Approximate values from a learned model for possibly hypothetical materials (not simulated directly):

triclinic PrB₂S(SH)₆·2H₂O (P1̄), neutral missing B atom, B-rich
functional: ML-r2SCAN+rVV10
defect formation energy: 2.2 eV

orthorhombic Pd₆AgAu₅ (Cmmm)
functional: ML-DFT-r2SCAN
shear modulus: 41 GPa

monoclinic Cu₂HgO₃ (C2/c)
functional: ML-HSE06 with spin-orbit coupling where it matters, over all directions
mean electron mass: 1.2 m_e

Ti₅Si₃(101̄0) on Zr₂Se(010)
functional: ML-r2SCAN+rVV10
remark: this method failed a lab check
work of separation: 3.4 J/m²

Cu₃Au(111) contact to ML MoTe₂
functional: ML-r2SCAN+rVV10 with HSE06 band edges
remark: this method failed a lab check
electron barrier: 0.5 eV

NbNi2Ir (P4/mmm), (215) surface
functional: ML-DFT-r2SCAN
work function: 4.7 eV

Ca3AlO4F (I4/mcm), (112) surface, from the bulk band edges
functional: ML-DFT-HSE06
ionization energy: 4.4 eV

monoclinic K₂Li₂HfS₄ (C2/m), missing Hf atom, in the growth that favours it most
functional: ML-r2SCAN+rVV10 with HSE06 band edges
remark: further charges may be stable
formation energy with Fermi level in mid gap: 2.4 eV